Values estimated by a neural network (not calculations):

crystal  functional  remark  hole barrier from the first layer into the second [eV]
InₓGa₁₋ₓP (x = 0.5)/In₀.₉₃₇₅Ga₀.₀₆₂₅As₀.₂₅P₀.₇₅ heterojunction grown on In₀.₂₅Ga₀.₇₅As(001)  ML-HSE06 + spin-orbit coupling  this method failed a lab check  -0.18